A fitted model's guesses for materials that may not exist (not simulated directly)

La$_{2}$Ti$_{2}$SiO$_{9}$ (P2$_{1}$/c) / ML-PBEsol / E$_{form}$: -3.32 eV atom⁻¹
Ba$_{2}$Ca$_{3}$Mg$_{2}$Al$_{8}$Ni (P$\bar{6}$2m) / ML-r²SCAN / E$_{form}$: -0.27 eV atom⁻¹